compound & space group & case & theory & remark & result \\
\hline
BaTi on amorphous HfSiO4 & - & - & ML-r2SCAN & a learned potential made the glass; this method failed a lab check & effective work function 3.60 eV \\
rhombohedral BiMg2Se & #166 & (11-26) surface & ML-r2SCAN & - & workfunction 3.98 eV \\
amorphous Sb75Sr20La5 oxynitride with 23% N & - & - & ML-r2SCAN & a learned potential made the glass & estimated energy gap including band tails 2.25 eV \\
triclinic IrO4V & #2 & - & ML-r2SCAN+U & - & me* 2.69 m_e \\
monoclinic Ca2FGa2InO12Si2Sn & #11 & - & ML-r2SCAN, averaged at 300 K, over all directions & - & average hole effective mass 6.3 m_e \\
monoclinic BaO8Os2 & #12 & - & ML-QSGW & - & estimated energy gap 3.01 eV \\
tetragonal LuVO4 (lutetium orthovanadate) & #141 & antisite vanadium on the Lu sublattice & ML-HSE06 & further charges may be stable & (+/0) charge transition level above the VBM 1.87 eV \\
melt-quenched amorphous Bi0.38Te0.3Se0.32 & - & - & ML-r2SCAN+rVV10 & a learned potential made the glass & E-modulus 23.3 GPa \\